Estimated by a model fitted to DFT

1. gold(111)/corundum-structured indium oxide (0001) stack: ML-predicted r2SCAN+rVV10 (remark: this method failed a lab check: a work of adhesion's change between two substrates) work of interfacial separation per unit area 1.16 J/m2
2. orthorhombic nickel monosilicide (011) on cubic iridium(111): ML-predicted r2SCAN+rVV10 interface separation energy 4.31 J/m2
3. hexagonal tantalum diboride (0001) on cubic LaPt2(111): ML-predicted r2SCAN+rVV10 interface separation energy 3.74 J/m2
4. hexagonal niobium nitride (10-12) on orthorhombic Nb2B3(010): ML-predicted r2SCAN+rVV10 interface separation energy 3.84 J/m2
5. Mn5Si3-type pentatitanium trisilicide (10-10) on orthorhombic zirconium monosilicide (010): ML-predicted r2SCAN+rVV10 interface separation energy 3.43 J/m2
6. Ibam V6Si5(010) on Pnma BaSi2O5(100): ML-predicted r2SCAN+rVV10 (remark: this method failed a lab check: work of separation) interface separation energy 1.01 J/m2
7. tetragonal scandium phosphate (110) on orthorhombic beryllium silicon nitride (100): ML-predicted r2SCAN+rVV10 interface separation energy 1.02 J/m2
8. cubic tantalum nitride (100) on orthorhombic zirconium monosilicide (111): ML-predicted r2SCAN+rVV10 interface separation energy 2.59 J/m2
9. tetragonal titanium trialuminide (001) on cubic Cu3Au(110): ML-predicted r2SCAN+rVV10 interface separation energy 3.52 J/m2
10. Bi(0001) on TiO2(001) (anatase structure): ML-predicted r2SCAN+rVV10 (remark: this method failed a lab check: a work of adhesion's change between two substrates) work of interfacial separation per unit area 0.34 J/m2
11. I4/mmm Pt2Si(112) on Fm-3m PbS(100): ML-predicted r2SCAN+rVV10 (remark: this method failed a lab check: work of separation) interface separation energy 1.07 J/m2
12. α-Ti3SiC2(10-12) on cubic boron phosphide (110): ML-predicted r2SCAN+rVV10 (remark: this method failed a lab check: work of separation) interface separation energy 2.6 J/m2
13. Pnnm CaCl2(010) on I4/mmm Ba4Sb2O(101): ML-predicted r2SCAN+rVV10 interface separation energy 0.46 J/m2
14. tetragonal NbPd3(001) on cubic strontium fluoride (110): ML-predicted r2SCAN+rVV10 (remark: this method failed a lab check: work of separation) interface separation energy 1.08 J/m2
15. cubic titanium nitride (100) on hexagonal SrIn2P2(0001): ML-predicted r2SCAN+rVV10 (remark: this method failed a lab check: work of separation) interface separation energy 1.17 J/m2
16. cubic Pd3Sn(100) on body-centered cubic tungsten(110): ML-predicted r2SCAN+rVV10 interface separation energy 4.76 J/m2
17. L12 PaIr3(100) on full-Heusler Co2MnAl(110): ML-predicted r2SCAN+rVV10 interface separation energy 4.69 J/m2
18. tetragonal molybdenum disilicide (001) on rhombohedral arsenic(0001): ML-predicted r2SCAN+rVV10 interface separation energy 0.97 J/m2
19. cubic titanium carbide (100) on cubic RbHgF3(100): ML-predicted r2SCAN+rVV10 (remark: this method failed a lab check: work of separation) interface separation energy 2.15 J/m2
20. I4/mcm Co2B(101) on P42/mnm SnO2(100): ML-predicted r2SCAN+rVV10 (remark: this method failed a lab check: work of separation) interface separation energy 2.12 J/m2
21. P6/mmm SrAg5(11-21) on P6/mmm NbAu2(10-11): ML-predicted r2SCAN+rVV10 interface separation energy 2.38 J/m2
22. cubic lanthanum aluminate (110) on orthorhombic platinum dioxide (100): ML-predicted r2SCAN+rVV10 interface separation energy 3.19 J/m2
23. hexagonal Ta5N6(0001) on hexagonal tungsten diselenide (0001): ML-predicted r2SCAN+rVV10 (remark: this method failed a lab check: work of separation) interface separation energy 1.58 J/m2
24. rhombohedral PdCoO2(01-12) on tetragonal InGaAs2(112) [zincblende (110)]: ML-predicted r2SCAN+rVV10 (remark: this method failed a lab check: work of separation) interface separation energy 1.42 J/m2